## AlTa3N6 (space group P21/m)
ML-r2SCAN shifted to the HSE06 gap results
index of refraction n for 589 nm light: 3.52

## Sr₄P₃ (space group No. 55)
ML-r2SCAN+rVV10 shifted to the HSE06 gap results
index of refraction n for 589 nm light: 3.10

## Li₄InF₇ (space group No. 216)
ML-r2SCAN shifted to the HSE06 gap results
index of refraction n for 589 nm light: 1.36

## Ho₄GaPSe₉ (space group No. 41)
ML-r2SCAN shifted to the HSE06 gap results
index of refraction n for 589 nm light: 3.20

## Gd₄Sc₃InO₁₂ (space group No. 3)
ML-r2SCAN+U shifted to the HSE06 gap results
index of refraction n for 589 nm light: 2.04

## Ca₁₃Y₆Br₄₃ (space group No. 146)
ML-r2SCAN shifted to the HSE06 gap results
index of refraction n for 589 nm light: 1.78

## CsNaZn₂P₂ (space group No. 164)
ML-r2SCAN shifted to the HSE06 gap results
index of refraction n for 589 nm light: 3.17

## Bi₂(SeO₄)(TaO₃)₂ (space group No. 15)
ML-r2SCAN shifted to the HSE06 gap with spin–orbit coupling results
index of refraction n for 589 nm light: 2.33

## CsKFe₂S₄ (space group No. 5)
ML-r2SCAN+rVV10 shifted to the HSE06 gap results
index of refraction n for 589 nm light: 2.49

## NaKAgCl3 (space group P21/m)
ML-r2SCAN+rVV10 shifted to the HSE06 gap results
index of refraction n for 589 nm light: 1.70

## C₁₂H₁₃NOS (space group No. 4)
ML-r2SCAN shifted to the HSE06 gap results
index of refraction n for 589 nm light: 1.82

## Os3Al2Ge3 (space group R-3)
ML-r2SCAN shifted to the HSE06 gap results
index of refraction n for 589 nm light: 4.87

## Sr₂ScTaS₆ (space group No. 14)
ML-r2SCAN shifted to the HSE06 gap results
index of refraction n for 589 nm light: 3.74

## K₂CaCdP₂ (space group No. 115)
ML-r2SCAN+rVV10 shifted to the HSE06 gap results
index of refraction n for 589 nm light: 2.93

## Mg₄AlN₄ (space group No. 2)
ML-r2SCAN shifted to the HSE06 gap results
index of refraction n for 589 nm light: 2.28

## NbO₂Cl (space group No. 62)
an ML model of an independent-particle absorption spectrum (r2SCAN+rVV10, shifted to HSE06's gap) results
index of refraction n for 589 nm light: 2.21